# Surrogate-model predictions (not simulated directly)

a W3Os/amorphous HfO2 gate stack was studied in ML-DFT-r2SCAN (remark: a learned potential made the glass), where its unrelaxed W_sep equals 3.04 J m-2.

Within ML-DFT-r2SCAN, an AlTa/amorphous HfO2 gate stack (remark: a learned potential made the glass) is found to have an unrelaxed W_sep of 2.23 J m-2.

crystalline Al3Ta on amorphous ZrO2 was studied in ML-DFT-r2SCAN (remark: a learned potential made the glass), where its unrelaxed W_sep equals 2.33 J m-2.

Within ML-DFT-r2SCAN, a crystalline NbWC2/amorphous HfSiO4 gate stack (remark: a learned potential made the glass) is found to have an unrelaxed W_sep of 0.95 J m-2.